According to ML-HSE06, a-Si-Al-Y-O-N (cation ratio Si:Al:Y = 66:25:9, N/(N+O) = 0.36) (remark: a learned potential made the glass) has an estimated band gap including tail states of 4.51 eV.
At the ML-HSE06 level, amorphous As76Sc20Ta4 oxide (remark: a learned potential made the glass) shows an estimated band gap including tail states of 4.64 eV.
According to ML-r²SCAN, a-LaAlSiOx (La:Al:Si = 74:18:8) (remark: a learned potential made the glass) has an estimated band gap including tail states of 4.01 eV.
At the ML-HSE06 level, amorphous Al66Mg24Ta10 oxide (remark: a learned potential made the glass) shows an estimated band gap including tail states of 5.14 eV.
According to ML-HSE06, a-Ga–Ge–Se–S (27 at.% Ga, 18 at.% Ge, 50 at.% Se and 5 at.% S) (remark: a learned potential made the glass) has an estimated gap without tail states of 2.37 eV.
At the ML-HSE06 level, a-Si–Te (34 at.% Si and 66 at.% Te) (remark: a learned potential made the glass) shows an estimated gap without tail states of 1.80 eV.
According to ML-HSE06, amorphous Al70Y24Ti6 oxide (remark: a learned potential made the glass) has an estimated band gap including tail states of 4.74 eV.
At the ML-r²SCAN level, a-Si-Sc-O-N (cation ratio Si:Sc = 84:16, N/(N+O) = 0.09) (remark: a learned potential made the glass) shows an estimated band gap including tail states of 3.77 eV.
At the ML-r²SCAN level, amorphous Si75Al21Sc4 oxynitride with 6% N (remark: a learned potential made the glass) shows an estimated band gap including tail states of 4.02 eV.
At the ML-HSE06 level, a-As–Te–S (31 at.% As, 27 at.% Te and 42 at.% S) (remark: a learned potential made the glass) shows an estimated gap without tail states of 1.89 eV.
At the ML-r²SCAN level, amorphous silicon titanium strontium oxide (Ti/(Si+Ti+Sr) = 0.18, Sr/(Si+Ti+Sr) = 0.04) (remark: a learned potential made the glass) shows an estimated band gap including tail states of 3.47 eV.
According to ML-HSE06, amorphous As10Te56S34 (remark: a learned potential made the glass) has an estimated gap without tail states of 1.45 eV.